Estimates, from a fitted model

Columns: ML-estimated relative permittivity; ML-estimated average atomic volume [Å³]; ML-estimated band gap [electron volts]; ML-estimated thermal conductivity κ [W/(m K)]; ML-estimated Debye temperature [kelvin]
Sr6ZrO8: 13.0 16.7 5.02 2.68 427
Na3InH8O7: 7.2 9.6 4.78 2.28 390
KAs4BrS6: 16.8 25 2.15 1.06 191
In0.2Bi1.8Se3: 84 28 0.61 0.65 170
EuGeO3: 13.3 13.4 2.18 4.91 426
RbCuO3: 6.7 16.9 1.82 2.36 221
HfO6SmTa: 27.3 12.9 4.29 2.63 430
Ba1.92Gd0.004Nd0.036Ce0.04MgGe2O7: 8.8 16.2 5.14 2.04 373
Pb0.97Sn0.03I2: 21.5 42 2.43 0.58 101
ScBe3F9: 4.40 13.6 9.77 5.3 454
LaBa3P3O12: 10.4 14.8 7.13 2.01 390
Sc4Pd(SeO3)4: 10.3 14.4 2.79 3.34 353
Ca5Zr3Ta4S21: 30.7 22 1.33 1.11 285
La2MnCuS6: 20.4 20 1.14 1.30 283
Mg0.78Ca0.22O: 11.0 10.4 7.03 11.7 811
HTi2YO6: 34.1 10.8 3.55 2.54 557
PbTi0.65Hf0.35O3: 308 13.3 3.70 1.70 293
CaMg(GeO3)2: 8.8 11.7 5.44 5.4 519
Sr3YNb3O12: 35.4 13.5 4.20 1.15 453
Ba2Y0.03Yb0.97NbCe0.018O6.036: 34.6 14.8 3.87 2.95 402
Ba0.6Sr2.4V2O8: 12.9 14.7 3.66 1.77 371
Fe0.7Yb0.3BO3: 13.6 9.8 2.50 7.1 553
LiTaZnO4: 14.8 11.1 4.31 2.59 427
RbFeNb2O7 [No. 26]: 23.9 14.8 2.31 1.85 374
Pb(Ir3O5)4: 14.8 11.2 1.14 13.4 358
InVSe4: 15.9 25 0.86 1.38 175
Ge6Cl10O7 [No. 11]: 5.1 23 5.13 2.33 199
Sr4NdB3O10 [No. 8]: 11.0 14.0 5.78 1.44 404
Mn3Ge3P4WO18: 8.6 13.0 2.87 2.54 399
In0.75Ga0.25GeTe3: 18.9 31 0.90 0.62 168
Ti2BaSnO7: 37.4 13.0 3.30 1.63 447
RbNdNb8Mo3O31: 41.9 13.9 3.03 1.51 394